Surrogate-model predictions for possibly hypothetical materials.

crystal	space group	functional	B/G
Mn3P9Ge	P63/mmc	ML-r²SCAN	1.244
Sr2Pd4AuSn3	P-4m2	ML-r²SCAN	5.76
V$_{4}$Y$_{5}$Zr	P4/mmm, #123	ML-r²SCAN	1.80
GaInRu$_{2}$Sr	R$\bar{3}$m, #166	ML-r²SCAN	2.63
Pd2ZnAl2	P-3m1	ML-r²SCAN	2.46
Sr2La3Cr2O8	Pmn21	ML-r2SCAN+U	1.97
GeNi$_{3}$Ta$_{2}$	P6$_{3}$/mmc, #194	ML-r²SCAN	1.92
I$_{3}$O$_{5}$Y$_{8}$	R$\bar{3}$m, #166	ML-r²SCAN	1.78
AuBa$_{5}$Ni	C2/c, #15	ML-r²SCAN	1.94
Ag$_{6}$Al$_{27}$Fe$_{11}$IrRa$_{3}$	I$\bar{4}$2m, #121	ML-r²SCAN	1.51
CaPr3Hf8Si8	P-3m1	ML-r²SCAN	1.53
AlCo$_{3}$MgZr	Ia$\bar{3}$, #206	ML-r²SCAN	1.53
AuIr$_{2}$La$_{6}$Rh	R3, #146	ML-r²SCAN	2.82
CuGa$_{2}$Hf$_{8}$	C2/m, #12	ML-r²SCAN	2.51
Bi$_{3}$Mn$_{2}$O$_{8}$	Cm, #8	ML-r2SCAN+U	1.95
V2FeAg9	P4/mmm	ML-r²SCAN	3.02
Co3Cu2Ga8	Cmmm	ML-r²SCAN	2.12
AgIr$_{6}$Rh$_{5}$	Immm, #71	ML-r²SCAN	1.89
As$_{2}$CSeY$_{4}$	I$\bar{4}$m2, #119	ML-r²SCAN	1.45
IrPd$_{3}$Zr$_{4}$	Pmmm, #47	ML-r²SCAN	5.28
CaLa12GaBi6AsO9	P-6m2	ML-r²SCAN	2.05
KLu$_{5}$S$_{8}$	C2/m, #12	ML-r²SCAN	1.82
Ba7Ca2Mn5O20	R-3m	ML-r²SCAN	2.06
AlHfTa	Fmmm, #69	ML-r²SCAN	1.56